According to ML-r2SCAN+rVV10, GeS₂ (germanium disulfide) [P4₂/nmc] (temperature: 300) has a κL (avg., isotopically pure, 300 K, r2SCAN-BTE) of 27.0 W/m-K.
At the ML-r2SCAN with hybrid band edges level, a Be₀.₇Ge₀.₃O₁.₃/GaN stack (remark: a learned potential made the glass; this method failed a lab check) shows a conduction-edge offset (Be₀.₇Ge₀.₃O₁.₃ minus GaN) of 2.01 eV.
According to ML-DFT-r2SCAN, B₁₂Li₅Si₂ [I4/mmm] has a plasma energy ħω_p of 3.61 eV.
At the ML-r2SCAN+rVV10 level, the (1 0 1̄) facet of C₁₅H₁₄BrNO₄ [P1] shows a surface energy of 0.13 J m-2.
According to an ML model of a dielectric-dependent hybrid+SOC, PbTiO3/KNbO3 on PbSn0.75Ti0.25O3(001) (remark: this method failed a lab check) has a conduction-band offset (KNbO₃ minus PbTiO₃) of -0.44 eV.
At the ML-DFT-r2SCAN level, ordered Mg₀.₅Cd₀.₅Te₀.₅Se₀.₂₅S₀.₂₅ [Cm] shows an electronic dielectric permittivity εel (r2SCAN meta-GGA) of 5.57.
According to ML-DFT-r2SCAN, a-SiO₂/a-HfO₂ (oxide layer: 50% Al + 50% Ta) (remark: a learned potential made the glass; this method failed a lab check; the HfO2 is largely crystalline) has a change in threshold voltage of 0.065 V.
According to ML-DFT-HSE06, Br₂Cd₆F₃O [C2/m] has an estimated Eg of 0.16 eV.
According to ML-DFT-r2SCAN, the (1 0 1) facet of YAs (yttrium arsenide) [Pnma] has a surface energy of 1.09 J m-2.
According to an ML model of a dielectric-dependent hybrid+SOC, SrGeO3/Ba0.5Pb0.5TiO3 on Ba0.5Pb0.5SnO3(001) (remark: this method failed a lab check) has a conduction-band offset (Ba₀.₅Pb₀.₅TiO₃ minus SrGeO₃) of 1.08 eV.
At the ML-DFT-r2SCAN level, the (112̄6) facet of AlPd₄Sn₂Sr [R3̄m] shows a surface energy of 0.97 J m-2.
According to ML-DFT-r2SCAN, BGe₂LaRu₂ [P4/mmm] has a shear modulus of 98 GPa.
At the ML-DFT-r2SCAN level, amorphous In36Au34Zr30 oxide (remark: a learned potential made the glass) shows a static dielectric constant ε0 of 18.8.
At the ML-DFT-r2SCAN level, the (1 0 0) facet of IrLaNSi [P4/nmm] shows a WF of 3.22 eV.
At the ML-r2SCAN+rVV10 level, the (0 1 0) facet of GeInTe₂ [P2₁/c] shows a surface energy of 0.24 J m-2.
According to ML-HSE06 on a learned potential's paths, migration of the Cs vacancy in Cs₂MnTe₄V [Fddd] (ion charge: 1, path: the easiest) has a migration energy ΔEm of 0.39 eV.
At the ML-RPBE level, the (010) surface of Mg3Ni2In7 [Cmmm] shows a DFT-RPBE adsorption energy E_ads of H of 0.17 eV.
According to an ML model of the study of a defect (r2SCAN, against HSE06's band edges), Gaᵢ in Ca₂Sn₃SrTe₆ [P3̄m1] (remark: further charges may be stable) has a ΔHf of the defect at EF = E_VBM + Eg/2 in its most favorable growth limit of 1.58 eV.
According to ML-DFT-r2SCAN, v_B⁰ in B₃Ni₁₂P [Pm] (boron chemical potential at its upper limit) has a ΔEf of 1.55 eV.
According to ML-DD-RSH-CAM, Li_Mg in MgP₂O₆ (magnesium metaphosphate) [C2/c] (remark: further charges may be stable) has a (-/0) CTL above the VBM of 3.06 eV.
According to ML-r2SCAN+rVV10, I4/mmm Na2HgO2(001) on R-3m CaCN2(01-12) (remark: this method failed a lab check) has an ideal work of separation (W_sep) of 0.46 J m-2.
According to ML-r2SCAN+rVV10 with HSE06 band edges, 1L-ZrS₂ supported on Ta₂Se (remark: this method failed a lab check) has an electron injection barrier of 0.26 eV.
At the ML-DFT-r2SCAN level, amorphous Co₅₀Ni₂₁B₂₉ (remark: a learned potential made the glass) shows an energy of formation ΔEf of -0.03 eV per atom.
At the ML-DFT-r2SCAN level, the (1 0 1̄) facet of CuMg₉O₁₀ [C2/m] shows a valence band maximum below the vacuum level of 4.37 eV.
At the ML-r2SCAN+rVV10 level, the (0 0 1) facet of ScSe₃ [P2₁/m] shows a WF of 5.89 eV.
According to ML-DFT-r2SCAN, CoCr2Se3S [Cm] (remark: without LO-TO splitting) has a highest-frequency Γ mode without LO–TO splitting of 333 cm-1.
At the ML-DFT-r2SCAN level, amorphous 50.3SrO-35.4SiO₂-14.3Al₂O₃ (mol%) (remark: a learned potential made the glass) shows a per-atom formation energy of -3.19 eV per atom.
According to ML-DFT-HSE06, Cl_O in AlO₃Si [P3̄1m] (remark: further charges may be stable) has a (-/0) CTL above the VBM of 5.05 eV.
At the ML-r2SCAN+rVV10 level, DyGaBi [F-43m] (remark: without LO-TO splitting) shows a highest-frequency Γ mode without LO–TO splitting of 149 cm-1.
At the ML-r2SCAN+U and HSE06 level, CaMnO₈Pt₃ [R3̄m] shows a low-frequency dielectric constant of 9.5.
At the ML-r2SCAN+rVV10 level, ordered Cs₀.₅K₀.₅LiSe [P4mm] shows a me* of 0.31 m_e.
According to ML-r2SCAN+rVV10 with HSE06 band edges, the NdN(100)/PbTe(100) interface (remark: 4f levels left out) has a valence-band offset (NdN minus PbTe) of 0.04 eV.